Approximate values: calculated results with some random noise added.

In the approximate r2SCAN+rVV10 with HSE06 band edges description of a CaMg<sub>2</sub>Sb<sub>2</sub>(0001)/CdSiAs<sub>2</sub>(110) stack, the valence band offset ΔE<sub>v</sub> (positive if lower in CdSiAs<sub>2</sub>) is 0.35 eV.
Note that the approximate r2SCAN+rVV10 with HSE06 band edges valence band offset ΔE<sub>v</sub> (positive if lower in BaSe<sub>3</sub>) for a Bi<sub>2</sub>Se<sub>3</sub>(0001)/BaSe<sub>3</sub>(100) stack is -0.3 eV.
The valence band offset ΔE<sub>v</sub> (positive if lower in Ba<sub>2</sub>PdF<sub>6</sub>) obtained with approximate r2SCAN+rVV10 with HSE06 band edges for P4mm BaTiO3(100) on Cmce Ba2PdF6(100) is about 1.6 eV.
Estimated valence band offset ΔE<sub>v</sub> (positive if lower in P) for an YN(100)/P(010) stack (approximate r2SCAN+rVV10 with HSE06 band edges): about 0.40 eV.
The short answer is that the approximate r2SCAN+rVV10 with HSE06 band edges valence band offset ΔE<sub>v</sub> (positive if lower in AlGaN<sub>2</sub>) for a Gd<sub>3</sub>NbO<sub>7</sub>(010)/AlGaN<sub>2</sub>(100) [wurtzite (11-20)] stack (remark: 4f levels left out) is -0.18 eV.
For the valence band offset ΔE<sub>v</sub> (positive if lower in Sr<sub>2</sub>Nb<sub>2</sub>O<sub>7</sub>) for a Sb<sub>2</sub>Se<sub>3</sub>(100)/Sr<sub>2</sub>Nb<sub>2</sub>O<sub>7</sub>(010) stack, the approximate r2SCAN+rVV10 with HSE06 band edges value is about 2.2 eV.
Method: approximate r2SCAN+rVV10 with HSE06 band edges; property: valence band offset ΔE<sub>v</sub> (positive if lower in MgSe); structure: an AgLaOS(102)/MgSe(100) stack; value: -0.61 eV.
In the approximate r2SCAN+rVV10 with HSE06 band edges description of P-3m1 CaMg2As2(10-11) on P-4m2 InGaP2(100) [zincblende (110)], the valence band offset ΔE<sub>v</sub> (positive if lower in InGaP<sub>2</sub>) is 0.5 eV.
Question: For a Sb<sub>2</sub>Te<sub>3</sub>(0001)/GeSb<sub>2</sub>Te<sub>4</sub>(0001) stack, what is the valence band offset ΔE<sub>v</sub> (positive if lower in GeSb<sub>2</sub>Te<sub>4</sub>) in approximate r2SCAN+rVV10 with HSE06 band edges? Answer: about 0.0 eV.
For a MgF<sub>2</sub>(100)/CeO<sub>2</sub>(110) stack, approximate r2SCAN+rVV10 with HSE06 band edges gives the valence band offset ΔE<sub>v</sub> (positive if lower in CeO<sub>2</sub>) as about -3.8 eV.
What does approximate r2SCAN+rVV10 with HSE06 band edges give for the valence band offset ΔE<sub>v</sub> (positive if lower in CdS) of Fm-3m Rb2O(111) on P63mc CdS(0001)A? about 0.02 eV.
Next is P-4m2 CdZnTe2(100) [zincblende (110)] on Cmcm SnSe(010), where approximate r2SCAN+rVV10 with HSE06 band edges puts the valence band offset ΔE<sub>v</sub> (positive if lower in SnSe) at about -0.57 eV.
In the approximate r2SCAN+rVV10 with HSE06 band edges description of an YCuS<sub>2</sub>(100)/SrTa<sub>2</sub>O<sub>6</sub>(101) stack, the valence band offset ΔE<sub>v</sub> (positive if lower in SrTa<sub>2</sub>O<sub>6</sub>) is about 2.6 eV.
For a Sr<sub>3</sub>SiO<sub>5</sub>(101)/Bi<sub>2</sub>Se<sub>3</sub>(0001) stack, the valence band offset ΔE<sub>v</sub> (positive if lower in Bi<sub>2</sub>Se<sub>3</sub>) expected from approximate r2SCAN+rVV10 with HSE06 band edges is -1.13 eV.
The valence band offset ΔE<sub>v</sub> (positive if lower in Zn<sub>2</sub>SiO<sub>4</sub>) for a Bi<sub>2</sub>Te<sub>2</sub>S(0001)/Zn<sub>2</sub>SiO<sub>4</sub>(21-31) stack, according to approximate r2SCAN+rVV10 with HSE06 band edges, is 1.74 eV.
Approximate r2SCAN+rVV10 with HSE06 band edges puts the valence band offset ΔE<sub>v</sub> (positive if lower in LiTaO<sub>3</sub>) for a NaMgF<sub>3</sub>(001)/LiTaO<sub>3</sub>(11-20) stack at about -2.5 eV.
What does approximate r2SCAN+rVV10 with HSE06 band edges give for the valence band offset ΔE<sub>v</sub> (positive if lower in YF<sub>3</sub>) of a BaS(100)/YF<sub>3</sub>(010) stack? about 4.6 eV.
Method: approximate r2SCAN+rVV10 with HSE06 band edges; property: valence band offset ΔE<sub>v</sub> (positive if lower in Ga<sub>2</sub>O<sub>3</sub>); structure: a TiO<sub>2</sub>(100) [P4<sub>2</sub>/mnm]/monoclinic Ga<sub>2</sub>O<sub>3</sub>(100) stack; value: -0.1 eV.
